ML-r²SCAN predicts that amorphous Si87Ta13 oxynitride with 27% N (remark: a learned potential made the glass) has an estimated gap with tail states of 2.5 eV.

ML-r²SCAN predicts that a LaAgCs$_{2}$Br$_{6}$(111) slab [Fm-3m] has a surface energy σ of 0.2 J/m^2.